Estimated by a model fitted to DFT

Task: estimate the ML-estimated HSE06 result for a complex of Sc substituting for Hf and K on the Hf sublattice at nearest-neighbour separation in HfO2 (space group Pca21) (remark: shallow levels aren't counted).
Answer: ε(-1/-2) referenced to the valence band edge 1.31 eV

Q: What does ML-estimated HSE06 give for Y on interstitial sites with charge +1 in β-Si3N4?
A: The migration barrier is 0.33 eV.

Task: estimate the estimated r2SCAN result for Fe migration by the vacancy mechanism in ZrO2 (space group P42/nmc) (tetragonal, on Zr's site, paired with a vacancy of Zr, charge -3).
Answer: diffusion barrier 3.01 eV

Q: What does ML-HSE06 give for Mg replacing a Ga atom beside Hf at a Ga site in wurtzite GaN (space group P63mc)?
A: The binding energy (positive if they attract) (between neutral defects) is 3.61 eV.